Estimates, from a fitted model

# ML-estimated fundamental gap [eV]; ML-estimated bulk modulus [GPa]
Li2In2Ge0.03Si0.97Se6: 2.59 32
Zn0.99Mn0.01S: 3.67 78
BaAg1.85Cu0.15GeSe4: 1.60 39
Ag2MgGeSe4: 1.85 49
Be0.3Cd0.7Te: 2.18 48
LiBe0.7Zn0.3P [F-43m]: 2.26 68
Cu2Al4Te7: 2.07 44